Q: What does ML-DFT-r2SCAN give for PdThSe2 [P21/c]?
A: The polaronic binding energy of a conduction electron is 20 meV.

Q: What does ML-DFT-r2SCAN give for V_{O}⁰ in CsLiNb₂O₆ [P4/mmm]?
A: The ΔM_tot per vacancy is 0.015 μ_B.

Task: estimate the ML-r2SCAN shifted to the HSE06 gap result for HgFe(SCAs)₄ [I-4].
Answer: real part of the refractive index at 589 nm with the electric field perpendicular to c 2.96

Task: estimate the ML-r2SCANh, of the electrons alone, at long wavelengths result for GdAlB₂O₆ [Pnc2].
Answer: birefringence 0.051

Q: What does ML-DFT-HSE06 give for MgV3O6 [P1]?
A: The predicted minimum direct band gap is 1.88 eV.

Q: What does ML-DFT-r2SCAN give for Sb₅Ir₄Au (001) [P4/mmm]?
A: The mean of the two principal surface stresses (tension positive) is 0.51 N/m.

Task: estimate the ML-r2SCAN+rVV10 and r2SCAN result for CsPrCdTe₃ [Cmcm].
Answer: polaron mass for holes 0.70 m₀

Task: estimate the ML-DFT-r2SCAN result for Hf₃Pd₂Al₄ [C2/m].
Answer: bandwidth of hyperbolic dispersion 0.000 eV

Q: What does ML-r2SCAN+U give for Ag₂CuScO₄ [C2/m]?
A: The magnetization is 0.002 T.

Q: What does ML-DFT-r2SCAN give for Ti₃Pt [P4/mmm]?
A: The imaginary dielectric function ε2 (interband only) at 5 eV is 9.9.

Task: estimate the ML-r2SCAN+rVV10 result for CsNa₂TaTe₄ [Pnma].
Answer: mass per unit volume 4.73 g/cm3

Q: What does ML-DFT-r2SCAN give for Ba4BeO5 [P21] (at 300 K)?
A: The heat-capacity-weighted relative anharmonic linewidth (% of phonon frequency) is 6.76.

Q: What does ML-r2SCAN with HSE06 band edges give for Ni₂In deposited on Ge(110) (remark: this method failed a lab check)?
A: The Schottky barrier to the valence band is 0.06 eV.

Task: estimate the ML-DFT-r2SCAN result for a neutral In vacancy in BaMgIn4O8 [Imm2] (In-rich).
Answer: defect formation energy without geometry optimisation 9.7 eV

Q: What does ML-DFT-r2SCAN give for Zr₅Pb₃As [P6₃/mcm]?
A: The largest principal plasma frequency is 3.26 eV.

Q: What does ML-DFT-r2SCAN give for Hf5CrRu4 [P4/mmm]?
A: The lowest plasmon energy is 13.8 eV.